Source of all values: a machine-learned model estimating the named method's output, not calculations or measurements. Some random noise has been added.

Here the segregation energy per dopant atom for Al at a site normally held by Si at the buried interface of tin dioxide-covered silicon(001) (remark: an idealized interface; a learned potential made the glass) is given by ML-predicted r²SCAN as about -1.4 eV.
For one B atom in place of a host Si atom at an interface site in the iridium monosilicide/silicon(110) stack (remark: an idealized interface), we find the ML-predicted r²SCAN minimum segregation energy (interface minus semiconductor interior, at the most favourable site) to be -0.64 eV.
The ML-predicted HSE functional places the sequential binding energy (energy with which the preformed neutral cluster holds one further neutral interstitial) for a single SeV defect in diamond-cubic Ge (Fd-3m) with interstitial Li attached at about 1.60 eV.
According to ML-predicted r²SCAN+rVV10, the relaxed interfacial work of separation for copper(001) on silica(101) (α-cristobalite type) with an amount of H equivalent to 0.15 ML between them (remark: this method failed a lab check: a work of adhesion's change between two substrates) equals about 0.3 J/m2.
What does ML-predicted HSE give for the pairing energy (neutral defects, positive if bound) of the Auᵢ–Zr_Sn pair in α-SnO (P4/nmm, No. 129)? about 0.8 eV.
The ML-predicted r²SCAN data give the relaxed work of adhesion for Nb-terminated aluminium diboride-type niobium diboride (0001) coated with lead(111), with B at a coverage of 0.43 ML at the boundary (remark: not checked against measurements) as 2.1 J/m2.
With exchange and correlation described by ML-predicted HSE, the binding energy (positive if they attract) (between neutral defects) for Ca substituting for B neighboring a vacancy on the B sublattice in hexagonal BN is about 3.3 eV.
We report the ML-predicted HSE pair binding energy for neutral pair from neutral constituents (positive = bound) for Zn on Mo's site next to interstitial Mo in 2H-MoS2 (P63/mmc) as about 2.0 eV.
In the ML-predicted HSE description of diamond-cubic germanium (Fd3̄m) containing the C interstitial attached to a monovacancy with two Te substituted in its first shell (remark: all defects neutral), the interstitial trapping energy is 1.5 eV.
We report the ML-predicted r²SCAN work of separation after relaxation for the iridium(111)/indium oxide (0001) (corundum type) interface with N at a coverage of 0.31 ML (remark: not checked against measurements) as about 0.35 J/m2.
The ML-predicted HSE prediction for the binding energy (positive if they attract) (between neutral defects) of Au in an interstitial position complexed with Fe in an interstitial position (Au_i–Fe_i) in hafnium(IV) silicate (No. 141) is about 2.64 eV.
The predicted binding energy of the complex (energy released on pairing) for neutral pair from neutral constituents for a complex of an O interstitial defect and a H-for-Te substitution in TeZn, using ML-predicted HSE, is 2.89 eV.
In the ML-predicted r²SCAN description of an extra Pd atom between lattice sites at the molybdenum/silicon(111) interface (remark: an idealized interface), the energy of segregation (dopant at the optimal interface site minus dopant in the semiconductor) is -2.1 eV.
With ML-predicted r²SCAN, the minimum segregation energy (interface minus semiconductor interior, at the most favourable site) for the Mo$_3$Ge/silicon(001) interface with one Se atom in place of a host Si atom (remark: an idealized interface) is -2.6 eV.
Estimated E_bind (> 0 is attractive) for neutral pair from neutral constituents for As on Ge's site next to O on Ge's site in zinc-blende SiGe (F-43m, an ordered alloy) (ML-predicted HSE): 0.4 eV.
This section concerns a single Ag interstitial located at the silicon(001)/potassium (bcc) boundary (remark: an idealized interface), whose bulk-to-interface segregation energy in ML-predicted r²SCAN is about -2.28 eV.
The ML-predicted r²SCAN+rVV10 impurity-modified work of separation for the bismuth(0001)/MnP-type nickel monosilicide (111) stack with F impurities at 7.9e14 cm⁻² between the layers (remark: this method has passed no lab check, and failed one on pairs that react) is 0.6 J/m2.
Q: What is the ML-predicted HSE binding energy (positive if they attract) (between neutral defects) for Sn on Ca's site next to Te on F's site in CaF2 (Fm-3m)? A: 6.2 eV.
